Pd, dilute Nb dopant | ML-DFT-r2SCAN | heat of solution from its element -2.61 eV